Neural-network predictions for materials that may not exist

ML-r2SCAN run on Ca2In/BP(001) Schottky contact finished: interfacial energy = -0.07 J m⁻²
ML-r²SCAN+U on a learned potential's paths run on Na14Mn2O9 (P-3, no. 147), Na_i diffusion, ion charge: 1, path: the easiest finished: Em = 0.66 eV
ML-r²SCAN and r²SCAN+rVV10 run on barium zirconium trisulfide (BaZrS3) (P2_1, no. 4) finished: high-frequency dielectric constant = 7.61
an ML model of a calculation of effective masses (r²SCAN on HSE06's structure, without spin-orbit coupling) run on Lu3InSb7As7O34 (P1) finished: average hole effective mass = 5.7 m_e
ML-r²SCAN+rVV10 run on ReSbS (P2_1/c, no. 14), (010) surface plane finished: ionization potential (IP) = 4.84 eV
ML-r2SCAN run on RbBa2Sr2Sn2H5As4 (I4/mmm), (114) surface finished: specific surface energy = 0.49 J m⁻²
ML-r²SCAN+rVV10 with HSE06 band edges run on Cu(001) on B2O3(01−11) (trigonal boria structure) finished: Schottky barrier Φn = 2.99 eV
ML-r²SCAN+rVV10 run on Ba2Nb5In2CuNi (P2, no. 3) finished: plasma energy = 2.38 eV
ML-r²SCAN with HSE06 band edges run on Zr2Rh/CdZnTe2(001) Schottky contact (remark: this method failed a lab check) finished: Schottky barrier Φn = 0.62 eV
ML-r2SCAN run on K2TiSi6O15 (P21) finished: predicted Eg = 4.19 eV
ML-r2SCAN run on amorphous SiO2/HfO2 with a mixed-oxide dipole layer (75% La, 25% Ga) (remark: a learned potential made the glass; this method failed a lab check; the HfO2 is largely crystalline) finished: gate threshold voltage shift = -0.517 V
ML-r2SCAN run on V5Mn4Co (P4/mmm), (001) surface finished: work function = 3.87 eV
ML-r2SCAN run on elemental tin (Sn) (I4_1/amd, no. 141), dilute limit of Si doping finished: impurity solution energy relative to its pure element = 0.95 eV
ML-r2SCAN run on La2Al6Ge2Pd9Rh2 (Pm) finished: predicted Eg = 0.00 eV
ML-r2SCAN run on TaO(SbO4) (I4/mmm, no. 139) (remark: without LO-TO splitting) finished: highest optical phonon frequency at Γ = 951 cm^-1
ML-r²SCAN+rVV10 run on amorphous Cu77B23 oxide (remark: a learned potential made the glass) finished: mass density (ρ) = 4.80 g/cm^3
ML-HSE06 run on Rb3H6TeO6F3 (R-3c, no. 167) finished: high-frequency dielectric constant = 2.18
ML-PBEsol run on Ag7Nb8O24 (Pm) finished: heat of formation = -1.95 eV atom⁻¹
ML-r²SCAN+rVV10 run on Cu(FeH3)2Br (Cc, no. 9) finished: CBM effective mass = 3.6 m_e
ML-r²SCAN+rVV10 run on MgBi2O4 (C2/m, no. 12), Bi/Mg site exchange, charge: 0 finished: formation energy of a close antisite pair = 1.62 eV
ML-HSE06 with spin–orbit coupling run on junction between GaAs1−xPx (x = 0.125) and Si, strained to GaAs (001) (remark: this method failed a lab check) finished: valence band lineup (first layer measured from the second layer) = 0.06 eV
ML-r2SCAN run on amorphous HfO2 with a crystalline AlOs overlayer, interfacial oxygen 2 nm⁻² (remark: a learned potential made the glass; this method failed a lab check) finished: WF_eff = 4.21 eV
ML-HSE06 with spin–orbit coupling run on junction between In0.0625Al0.8125Ga0.125N and In0.25Al0.375Ga0.375N, strained to AlN (0001) (remark: this method failed a lab check) finished: valence band lineup (first layer measured from the second layer) = -0.67 eV
ML-r²SCAN+rVV10 run on Li6MgBeBi2Te2 (R3m, no. 160) finished: hole eff. mass = 0.41 m_e
ML-r2SCAN run on NaSbAs2S6 (P2_1/c, no. 14) finished: hole eff. mass = 1.86 m_e
ML-r²SCAN+rVV10 run on P41212 SiO2(100) on I41/amd HfSiO4(100) (remark: this method failed a lab check) finished: separation work = 2.59 J m⁻²
ML-r²SCAN+rVV10 run on Li6Mg3Ag2Se7 (P2_12_12_1, no. 19), (001) surface plane, from the bulk band edges finished: ionization potential (IP) = 5.43 eV
ML-r2SCAN run on NaCr5GaSbN3 (P6_3mc, no. 186) finished: heat of formation = -0.42 eV atom⁻¹
ML-r²SCAN+rVV10 run on P6_3mc PbI2(0001) grown on Pnma TiSi(110) (remark: this method failed a lab check) finished: separation work = 0.40 J m⁻²
ML-r2SCAN run on Er3Ta3CoSi3B7 (Cmcm, no. 63) finished: heat of formation = -0.76 eV atom⁻¹
ML-r²SCAN+rVV10 run on NaCsS3 (Cmc2_1, no. 36), (100) surface plane finished: specific surface energy = 0.33 J m⁻²
ML-r2SCAN run on TiN4Au (F-43m, no. 216) finished: K0 = 110 GPa